# A fitted model's guesses for materials that may not exist (not simulated directly)

| Formula | Space group | Functional | Result |
|---|---|---|---|
| Zn₃V₃Nb₂Be₉Zr₃ | P-4m2, tetragonal | ML-r2SCAN meta-GGA | C12 64 GPa |
| RuIrAl₆Mg₃La₁₂ | P1, triclinic | ML-r2SCAN meta-GGA | largest intraband plasma frequency 1.6 eV |
| Zr5Co2Cu3Ni | I4/mcm | ML-r2SCAN meta-GGA | density of states at the Fermi level 0.66 per eV per atom |
| PtNa₂Br₆ | R-3, rhombohedral | ML-r²SCAN shifted to the HSE06 gap with spin–orbit coupling | ordinary refractive index at 589 nm 2.4 |
| F-43m CdSe(111)A on Pm-3m ScAl3(100) | - | ML-r²SCAN+rVV10 | shortest nearest-neighbour distance across the interface 2.6 Å |
| Pt₂MgBaSi₂ | P-3m1, trigonal | ML-r2SCAN meta-GGA | width of the energy range where the principal components of Re ε differ in sign 0.88 eV |
| AlFeCs₂O₄ | P-3m1, trigonal | ML-r²SCAN+U and PBEsol+U | absolute infrared intensity of the most intense band 1922 km/mol |
| V3Mo2Rh | P31m | ML-r2SCAN meta-GGA | energy of the lowest-lying plasmon 11 eV |